Note: every value here is a machine-learned estimate of the named method's result; none was calculated or measured. Some random noise has been added.

Based on surrogate HSE06, the neutral binding energy (referenced to the two isolated neutral defects, positive if pairing is favoured) for the Mn_i defect adjacent to an interstitial Na atom in HfO2 (P21/c) is estimated at about 1.15 eV.
The surrogate r2SCAN result for the segregation energy (minimum dopant energy over interface sites minus its energy within the semiconductor) of YRh2 (relaxed from COD 1537870) on Si(001) with a single Ga atom replacing Si at the interface (remark: an idealized interface) is -0.89 eV.
We consider interstitial Co paired with an extra vanadium atom between lattice sites at nearest-neighbour distance in hafnon, HfSiO4, for which the surrogate HSE06 pair dissociation energy (energy needed to split the neutral pair into isolated neutral defects) is 1.1 eV.
Applied to B at a site normally held by Si in the interfacial region of NbGe2/Si(110) (remark: an idealized interface), surrogate r2SCAN gives the interface segregation energy (referenced to the dopant inside the semiconductor, negative if the best interface site attracts it) as -1.2 eV.
Method: surrogate r2SCAN; property: interface segregation energy (lowest-energy interface site minus semiconductor bulk site); structure: an extra Al atom between lattice sites placed at the YZn-on-Si(110) interface (remark: an idealized interface); value: -2.1 eV.
The short answer is that the surrogate r2SCAN work of separation (relaxed separated slabs minus the joined interface, per unit area, with the impurity on its preferred side) for Cr(110) on Pb-ended PbTiO3(100) (tetragonal perovskite structure) with N at an areal density of 13.3 nm^-2 where the two meet (remark: not checked against measurements) is 0.0 J/m².
Result for TiSi2(001) (C49 structure) coated with TiN(001), with 8.4 atoms/nm² of Zr at the boundary (remark: this method has passed no lab check, and failed one on pairs that react), surrogate r2SCAN+rVV10 level, interfacial work of separation (both surfaces relaxed, impurity retained by the one that binds it more strongly): 2.5 J/m².
In surrogate HSE06, the defect-pair binding energy (all species neutral, positive for attraction) associated with the Ag-on-Ga substitution and the Al-on-Zn substitution side by side in crystalline InGaZnO4, with Ga and Zn ordered in rows is about 2.9 eV.
For a vacancy decorated with two Zn on adjacent substitutional sites in silicon after capturing a single B interstitial, we find the surrogate HSE06 interstitial binding energy (relative to the existing neutral cluster and a distant neutral interstitial, positive if bound) to be 4.9 eV.
The energy of segregation (dopant at the optimal interface site minus dopant in the semiconductor) that surrogate r2SCAN assigns to the C_i defect at an interface site in the LaGe/Si(110) stack (remark: an idealized interface) is -2.7 eV.
The surrogate r2SCAN result for the segregation energy (final minus initial energy as the dopant leaves the semiconductor interior for the best interface site) of Mo at an interstitial site in the interfacial region of Cr (bcc)/SiGe(001) (remark: an idealized interface) is -1.9 eV.
